Surrogate-model predictions for known or invented materials:

Task: estimate the ML-r2SCAN meta-GGA result for Sr2IrGa3 in P-42_1m, no. 113.
Answer: cohesive energy including spin-orbit coupling 3.6 eV per atom

Task: estimate the ML-r2SCAN meta-GGA result for Fe6Ni3Pd2Pt3 in C2/m, no. 12.
Answer: cohesive energy including spin-orbit coupling 4.8 eV per atom

Q: What does ML-r2SCAN meta-GGA give for Mg4In8Ga5Si9Ni12 in Pm, no. 6?
A: The cohesive energy including spin-orbit coupling is 3.8 eV per atom.

Q: What does ML-r2SCAN meta-GGA give for In6Si5 in C2/m, no. 12?
A: The cohesive energy including spin-orbit coupling is 3.2 eV per atom.